Estimates, from a fitted model

# ML-estimated lattice parameter c [angstroms]; ML-estimated melting point [kelvin]; ML-estimated energy of formation [eV/atom]; ML-estimated coefficient of thermal conductivity [W/(m K)]
KBaAs (#129): 7.56 1300 -0.9 1.1
NiB2 (#139): 5.89 1700 -0.15 49
P-3m1 TiSTe: 7.19 1400 -1.1 4.4
V(FeGe)6 (#191): 6.67 1400 -0.16 2.9
Cu2Zn0.25Fe0.75SnS4 (#121): 11.12 1100 -0.52 2.7
LaHSe2 (#194): 9.19 1100 -1.5 2.0
P4/nmm TbAlGe: 8.25 1700 -0.70 20
YCu3.92Ga8.08 (#139): 7.94 1000 -0.28 28
Li0.2375Ag0.7125Mn0.025TaO3 (#161): 16.46 1500 -2.4 1.6
Y16Al10Co3 (#189): 5.93 1300 -0.43 2.4
Rb2Pd0.97Cu0.03F4I2 (#139): 11.33 690 -1.8 0.9
Pd9BiH18S3C3O18 (#176): 6.49 650 -0.8 1.4
MnCrAs (#129): 5.31 1300 -0.30 4.4
Ge0.72Sn0.28Te (#160): 11.13 820 -0.25 1.1
I41/amd TeGeO4: 9.28 1100 -1.5 2.9
Fe2RhP3O12 (#176): 11.30 1300 -2.1 5.2
EuY2 (#194): 9.98 1300 -0.05 4.7
La3H8 (#162): 6.97 1300 -0.62 3.7
K3Sb3(YO6)2 (#189): 10.88 1800 -2.4 2.8
K0.7Li3.3H8N4 (#82): 9.56 610 -0.44 2.7
Ca3MnBi5 (#193): 6.63 1100 -0.64 6.9
P-62m EuScSn: 8.76 1800 -0.77 2.3
Si2Br2O3 (#148): 12.14 680 -2.4 2.5
I4/m Ba5Ho8Cd4O21: 7.54 2100 -3.2 1.6